According to ML-r2SCAN+rVV10, lead(001) on a lithium niobate (11−20) (lithium niobate type) substrate (remark: this method failed a lab check) has a work of separation of 0.34 J/m^2.

At the ML-r2SCAN+rVV10 level, ruthenium aluminide (110) on a potassium chloride (110) (rock salt type) substrate (remark: this method failed a lab check) shows a work of separation of 0.47 J/m^2.

At the ML-r2SCAN+rVV10 level, gold(111) on a potassium bromide (110) (rock salt type) substrate (remark: this method failed a lab check) shows a work of separation of 0.44 J/m^2.

According to ML-r2SCAN+rVV10, cobalt aluminide (110) on a lanthanum scandate (100) (orthorhombic perovskite type) substrate (remark: this method failed a lab check) has a work of separation of 1.54 J/m^2.

At the ML-r2SCAN+rVV10 level, barium(110) on a strontium molybdate (001) (scheelite type) substrate (remark: this method failed a lab check) shows a work of separation of 1.01 J/m^2.

At the ML-r2SCAN+rVV10 level, osmium(0001) on a silica(0001) (quartz structure) substrate (remark: this method failed a lab check) shows a work of separation of 0.34 J/m^2.

According to ML-r2SCAN+rVV10, Cu3Au(111) on ZrO2(111) (baddeleyite structure) (remark: this method failed a lab check) has a work of separation of 0.88 J/m^2.

According to ML-r2SCAN+rVV10, Cd(0001) on ScPO4(100) (zircon structure) (remark: this method failed a lab check) has a work of separation of 0.41 J/m^2.

At the ML-r2SCAN+rVV10 level, ruthenium(0001) on a titanium monoboride (101) (FeB type) substrate (remark: this method failed a lab check) shows a work of separation of 4.84 J/m^2.

At the ML-r2SCAN+rVV10 level, CuPd(110) on a carbon(111) (diamond structure) substrate (remark: this method failed a lab check) shows a work of separation of 1.79 J/m^2.

At the ML-r2SCAN+rVV10 level, palladium(001) on a Sn-terminated titanium tin carbide (0001) (211 MAX type) substrate (remark: this method failed a lab check) shows a work of separation of 3.75 J/m^2.

At the ML-r2SCAN+rVV10 level, Pt3Sn(111) on a barium oxide (001) (rock salt type) substrate (remark: this method failed a lab check) shows a work of separation of 1.10 J/m^2.